## In0.5Al0.5As/ZnS0.875Se0.125 heterojunction grown on Ge(110)
ML-HSE06 with spin–orbit coupling results
remark: this method failed a lab check
hole barrier from the first layer into the second: 1.29 eV

## MgS/Si on GaAs(001)
ML-HSE06 with spin–orbit coupling results
remark: this method failed a lab check
hole barrier from the first layer into the second: -2.19 eV

## Al0.1875Ga0.8125P/In0.4375Al0.1875Ga0.375As0.9375Sb0.0625 heterojunction grown on GaAs(001)
ML-HSE06 with spin–orbit coupling results
remark: this method failed a lab check
hole barrier from the first layer into the second: -0.57 eV

## GaAs0.125Sb0.875/Zn0.125Cd0.875Se heterojunction grown on InP(001)
ML-HSE06 with spin–orbit coupling results
remark: this method failed a lab check
hole barrier from the first layer into the second: 1.49 eV

## In0.1875Al0.75Ga0.0625As/ZnSe on In0.375Ga0.625As(001)
ML-HSE06 with spin–orbit coupling results
remark: this method failed a lab check
hole barrier from the first layer into the second: 0.47 eV

## In0.375Al0.625As/CdS0.875Te0.125 heterojunction grown on AlP0.3125Sb0.6875(110)
ML-HSE06 with spin–orbit coupling results
remark: this method failed a lab check
hole barrier from the first layer into the second: 0.77 eV

## In0.3125Al0.625Ga0.0625As/In0.125Al0.875P heterojunction grown on InP(001)
ML-HSE06 with spin–orbit coupling results
remark: this method failed a lab check
hole barrier from the first layer into the second: 0.30 eV

## CdTe/Cd0.625Mg0.375Te heterojunction grown on In0.625Al0.375Sb(001)
ML-HSE06 with spin–orbit coupling results
remark: this method failed a lab check
hole barrier from the first layer into the second: 0.27 eV

## In0.0625Ga0.9375As/In0.0625Al0.3125Ga0.625P heterojunction grown on GaAs0.9375P0.0625(001)
ML-HSE06 with spin–orbit coupling results
remark: this method failed a lab check
hole barrier from the first layer into the second: 0.56 eV

## GaP/In0.0625Al0.3125Ga0.625As on In0.125Ga0.875P(001)
ML-HSE06 with spin–orbit coupling results
remark: this method failed a lab check
hole barrier from the first layer into the second: -0.47 eV

## In0.1875Al0.1875Ga0.625As/Si0.1875Ge0.75Sn0.0625 heterojunction grown on GaAs(001)
ML-HSE06 with spin–orbit coupling results
remark: this method failed a lab check
hole barrier from the first layer into the second: -0.56 eV

## In0.8125Al0.1875As/In0.3125Ga0.6875As heterojunction grown on GaAs(001)
ML-HSE06 with spin–orbit coupling results
remark: this method failed a lab check
hole barrier from the first layer into the second: 0.06 eV

## Hg0.5Zn0.5Se0.5Te0.5/Hg0.0625Cd0.9375Se heterojunction grown on In0.6875Ga0.3125Sb(001)
ML-HSE06 with spin–orbit coupling results
remark: this method failed a lab check
hole barrier from the first layer into the second: 0.54 eV

## GaAs/In0.5Al0.3125Ga0.1875P heterojunction grown on Ge(110)
ML-HSE06 with spin–orbit coupling results
remark: this method failed a lab check
hole barrier from the first layer into the second: 0.65 eV

## In0.375Ga0.625As0.6875Sb0.3125/InAs0.5625P0.4375 on InP0.875Sb0.125(001)
ML-HSE06 with spin–orbit coupling results
remark: this method failed a lab check
hole barrier from the first layer into the second: 0.45 eV

## AlAs0.5P0.5/Al0.3125Ga0.6875As0.875P0.125 on In0.4375Ga0.5625P(001)
ML-HSE06 with spin–orbit coupling results
remark: this method failed a lab check
hole barrier from the first layer into the second: -0.55 eV

## InAs/In0.8125Ga0.1875P heterojunction grown on ZnSe(001)
ML-HSE06 with spin–orbit coupling results
remark: this method failed a lab check
hole barrier from the first layer into the second: 0.70 eV

## MgS/ZnS0.25Te0.75 on Ge(110)
ML-HSE06 with spin–orbit coupling results
remark: this method failed a lab check
hole barrier from the first layer into the second: -2.49 eV

## In0.0625Ga0.9375P0.5625Sb0.4375/GaAs0.8125Sb0.1875 on In0.625Al0.375As(001)
ML-HSE06 with spin–orbit coupling results
remark: this method failed a lab check
hole barrier from the first layer into the second: -0.01 eV

## Hg0.3125Mg0.6875Se0.8125Te0.1875/In0.1875Al0.8125Sb heterojunction grown on In0.6875Al0.3125Sb(001)
ML-HSE06 with spin–orbit coupling results
remark: this method failed a lab check
hole barrier from the first layer into the second: -0.96 eV

## In0.5625Al0.4375As0.375Sb0.625/CdSe0.9375Te0.0625 heterojunction grown on InP(001)
ML-HSE06 with spin–orbit coupling results
remark: this method failed a lab check
hole barrier from the first layer into the second: 1.18 eV

## In0.75Al0.25As0.875Sb0.125/In0.5Al0.5As0.5Sb0.5 heterojunction grown on In0.25Ga0.75Sb(001)
ML-HSE06 with spin–orbit coupling results
remark: this method failed a lab check
hole barrier from the first layer into the second: -0.03 eV

## Si0.6875Ge0.3125/In0.25Al0.75As0.5Sb0.5 heterojunction grown on Si0.5Ge0.5(001)
ML-HSE06 with spin–orbit coupling results
remark: this method failed a lab check
hole barrier from the first layer into the second: -0.44 eV

## InAs/In0.25Ga0.75As0.25Sb0.75 heterojunction grown on InAs0.4375P0.5625(110)
ML-HSE06 with spin–orbit coupling results
remark: this method failed a lab check
hole barrier from the first layer into the second: -0.56 eV

## In0.6875Al0.3125P/In0.625Al0.375P0.5Sb0.5 heterojunction grown on InP(001)
ML-HSE06 with spin–orbit coupling results
remark: this method failed a lab check
hole barrier from the first layer into the second: -0.74 eV

## In0.375Al0.625P/Zn0.4375Cd0.5Mg0.0625Se heterojunction grown on GaAs(001)
ML-HSE06 with spin–orbit coupling results
remark: this method failed a lab check
hole barrier from the first layer into the second: 0.06 eV

## In0.125Ga0.875As/In0.0625Ga0.9375As heterojunction grown on GaAs(110)
ML-HSE06 with spin–orbit coupling results
remark: this method failed a lab check
hole barrier from the first layer into the second: 0.04 eV

## In0.625Al0.25Ga0.125As/Ge heterojunction grown on In0.75Al0.25As(001)
ML-HSE06 with spin–orbit coupling results
remark: this method failed a lab check
hole barrier from the first layer into the second: -0.79 eV

## In0.3125Ga0.6875As0.5625Sb0.4375/Al0.625Ga0.375As0.75Sb0.25 heterojunction grown on InP(001)
ML-HSE06 with spin–orbit coupling results
remark: this method failed a lab check
hole barrier from the first layer into the second: 0.46 eV

## ZnS0.75Se0.25/In0.125Al0.375Ga0.5P heterojunction grown on GaSb(001)
ML-HSE06 with spin–orbit coupling results
remark: this method failed a lab check
hole barrier from the first layer into the second: -0.58 eV

## In0.9375Ga0.0625As/In0.3125Al0.6875As0.9375P0.0625 heterojunction grown on InP(001)
ML-HSE06 with spin–orbit coupling results
remark: this method failed a lab check
hole barrier from the first layer into the second: 0.42 eV

## Zn0.0625Cd0.9375Te/CdS0.1875Te0.8125 heterojunction grown on CdTe(001)
ML-HSE06 with spin–orbit coupling results
remark: this method failed a lab check
hole barrier from the first layer into the second: 0.05 eV